A fitted model's guesses (not simulated directly).

- orthorhombic Cu₂MgSiS₄ [#31], H at an interstitial site: an ML model of the study of a defect (r2SCAN, against HSE06's band edges) (remark: further charges may be stable) formation energy of the defect with the Fermi level at mid-gap, under growth conditions that favour it 1.91 eV
- 1:2 ordered perovskite Ba₃MgNb₂O₉(011̄1)/cubic Cu₃TaS₄(100) junction, fit 2: ML-r2SCAN+rVV10 with HSE06 band edges VBO (film − the substrate) -0.93 eV